Machine-learning estimates (not calculations).

We ran ML-r2SCAN on ZrRh2Mn (space group P4/mmm) and found that its imaginary part of the interband dielectric function at 1.25 eV is 24.7.
When SrAl3Ge (space group I4mm) is calculated with ML-r2SCAN, the imaginary part of the interband dielectric function at 1.25 eV is 20.2.
We ran ML-r2SCAN on TiCu3Al2 (space group P6_3/mmc, hexagonal) and found that its imaginary part of the interband dielectric function at 1.25 eV is 30.1.
When Ca3PdGa3Si2 (space group P-62m, hexagonal) is calculated with ML-r2SCAN, the imaginary part of the interband dielectric function at 1.25 eV is 26.7.
We ran ML-r2SCAN on TbCrC2 (space group Pnma, orthorhombic) and found that its imaginary part of the interband dielectric function at 1.25 eV is 22.2.
We ran ML-r2SCAN on N6Co2Ga (space group P-62m, hexagonal) and found that its imaginary part of the interband dielectric function at 1.25 eV is 11.4.
When Y3FRu3 (space group Imm2, orthorhombic) is calculated with ML-r2SCAN, the imaginary part of the interband dielectric function at 1.25 eV is 26.5.
When V5Ni4As4 (space group Cm, monoclinic) is calculated with ML-r2SCAN, the imaginary part of the interband dielectric function at 1.25 eV is 31.1.
When Ca2ScTe3 (space group C2/m) is calculated with ML-r2SCAN+rVV10, the imaginary part of the interband dielectric function at 1.25 eV is 1.67.
When Sr2Si5Mg3 (space group P-4m2) is calculated with ML-r2SCAN, the imaginary part of the interband dielectric function at 1.25 eV is 12.1.
We ran ML-r2SCAN on Zr2Au3Ti5 (space group Ibam, orthorhombic) and found that its imaginary part of the interband dielectric function at 1.25 eV is 36.2.
We ran ML-r2SCAN on CaAsRhSbP (space group P4/nmm, tetragonal) and found that its imaginary part of the interband dielectric function at 1.25 eV is 24.4.
When Sr3MgAu4 (space group Pnnm) is calculated with ML-r2SCAN, the imaginary part of the interband dielectric function at 1.25 eV is 15.9.
When Li3TaAl5Cu13 (space group P1) is calculated with ML-r2SCAN, the imaginary part of the interband dielectric function at 1.25 eV is 38.2.
When Sr3La (space group Pmmn) is calculated with ML-r2SCAN, the imaginary part of the interband dielectric function at 1.25 eV is 22.6.
We ran ML-r2SCAN on ZrCo3 (space group Cmcm) and found that its imaginary part of the interband dielectric function at 1.25 eV is 38.3.
We ran ML-r2SCAN on Ca3Ru4Si4 (space group P4/mmm) and found that its imaginary part of the interband dielectric function at 1.25 eV is 19.8.
We ran ML-r2SCAN on Ti2NbAl3 (space group Cmmm, orthorhombic) and found that its imaginary part of the interband dielectric function at 1.25 eV is 24.0.
We ran ML-r2SCAN on CaZn2Au2 (space group I4/mmm) and found that its imaginary part of the interband dielectric function at 1.25 eV is 23.2.
We ran ML-r2SCAN on V5RhGe2 (space group P-4m2, tetragonal) and found that its imaginary part of the interband dielectric function at 1.25 eV is 47.0.
We ran ML-r2SCAN on CaZn8In5CoPt4 (space group R32, rhombohedral) and found that its imaginary part of the interband dielectric function at 1.25 eV is 33.6.
We ran ML-r2SCAN+rVV10 on Zr5GeBi4 (space group I4/m, tetragonal) and found that its imaginary part of the interband dielectric function at 1.25 eV is 20.7.
When Y4GaTe2Se (space group P2/m, monoclinic) is calculated with ML-r2SCAN+rVV10, the imaginary part of the interband dielectric function at 1.25 eV is 11.9.
We ran ML-r2SCAN on Y3P2S (space group P-3m1, trigonal) and found that its imaginary part of the interband dielectric function at 1.25 eV is 0.69.